Learned estimates of DFT results for known or invented materials (not first-principles results).

With ML-HSE06, we obtain for Bi3AsP4 (R-3m) an estimated band gap of 0.00 eV.